Within ML-HSE06, amorphous Ga46Si11Se43 (remark: a learned potential made the glass) is found to have a predicted band gap Eg excluding band-tail states of 2.29 eV.
I4/mmm Ca4As2O(001) on Amm2 BaTiO3(100) was studied in ML-r2SCAN+rVV10 (remark: this method failed a lab check), where its work per unit area to separate the interface into two free surfaces equals 1.33 J/m2.